| crystal | space group | method | remark | predicted band gap [eV] |
|---|---|---|---|---|
| Mg2GeSiN4 | Pmn21 | ML-HSE06 hybrid DFT | - | 4.01 |
| MgZn2Te3 | Pm | ML-DD-RSH-CAM with spin-orbit coupling | - | 2.74 |
| barium iron tantalum oxide Ba₂FeTaO₆ | P2₁/c | ML-HSE06 hybrid DFT | - | 3.54 |
| CdWTe2 | P-6m2 | ML-HSE06 hybrid DFT | - | 0.28 |
| ordered RuTe₀.₅S₁.₅ | P2₁ | ML-G0W0 with spin-orbit coupling | - | 0.84 |
| K₂₄La₇VSb₁₆O₄₈ | P3̄m1 | ML-HSE06 hybrid DFT | - | 2.79 |
| ordered CdS₀.₁₂₅Se₀.₈₇₅ | F4̄3m | ML-GW (G₀W₀@r2SCAN) | - | 1.75 |
| ordered BaZr₀.₇₅Ti₀.₂₅O₃ | P1̄ | ML-DD-r2SCANH with spin-orbit coupling | - | 4.64 |
| Cs₂Y₂ThMoO₉ | P2₁ | ML-HSE06 hybrid DFT | - | 3.52 |
| Li₂Cd₅Te₁₀Mo₃ | R3̄c | ML-HSE06 hybrid DFT | - | 1.10 |
| Cs₃BH₆ | Fm3̄m | ML-HSE06 hybrid DFT | - | 3.84 |
| Ho₇Hf₇V₅B₂₈C₂ | P1 | ML-HSE06 hybrid DFT | 4f levels left out | 0.00 |
| SrGeF₅ | P1 | ML-HSE06 hybrid DFT | - | 6.03 |
| Be₂Cd₅AgSbSeO₁₃ | P1̄ | ML-HSE06 hybrid DFT | - | 1.81 |
| intermetallic ZnAl | P6₃/mmc | ML-HSE06 hybrid DFT | - | 0.00 |
| Gd2AlO3N | I4mm | ML-G0W0 with spin-orbit coupling | - | 2.77 |
| LaRuIrTeSe₂ | Pc | ML-HSE06 hybrid DFT | - | 0.13 |
| potassium calcium yttrium bromide KCaYBr₆ | P3̄1c | ML-HSE06 hybrid DFT | - | 5.71 |
| yttrium cadmium nitride Y₂Cd₃N₄ | Fmmm | ML-HSE06 hybrid DFT | - | 0.91 |
| manganese gallium protactinium oxide Mn₂GaPaO₆ | R3 | ML-HSE06 hybrid DFT | - | 3.60 |
| Tl2AgMnBr6 | P21/c | ML-HSE06 hybrid DFT | - | 0.00 |
| intermetallic Cu₂Pt | Cm | ML-HSE06 hybrid DFT | - | 0.00 |
| Na₂Nb₂Ge₂Sb₂O₁₅ | Pmc2₁ | ML-HSE06 hybrid DFT | - | 4.06 |
| BaHfTl₃As₃Au₂S₁₀ | P2₁/m | ML-HSE06 hybrid DFT | - | 2.01 |
| Ra₄Be₃Zn₃Te₈S₂ | Pna2₁ | ML-HSE06 hybrid DFT | - | 2.44 |
| Ac2Si2S7 | P-1 | ML-G0W0 with spin-orbit coupling | - | 4.28 |
| HgSbP | C2 | ML-HSE06 hybrid DFT | - | 0.14 |
| Rb₃Li₂UCrCl₁₁ | C2/c | ML-HSE06 hybrid DFT | - | 2.80 |
| Sc₂Si₂O₇ | P4₃2₁2 | ML-GW (G₀W₀@r2SCAN) | - | 7.73 |
| ordered Si₀.₅Ge₀.₅Hg₄O₄ | P4̄3m | ML-HSE06 hybrid DFT | - | 1.30 |
| strontium lanthanum magnesium hydride Sr₂LaMg₁₂H₁₆ | P2₁ | ML-HSE06 hybrid DFT | - | 0.00 |
| B₇H₅BrN₂ | P2₁/c | ML-HSE06 hybrid DFT | - | 4.66 |